Machine-learning estimates for possibly hypothetical materials:

ML-r2SCAN+U run on rhombohedral SrHgF6 (space group #148) finished: electron mass (along c) = 11 m_e
ML-r2SCAN+U run on rhombohedral Mg(SO4)2 (space group #146) finished: electron mass (along c) = 12 m_e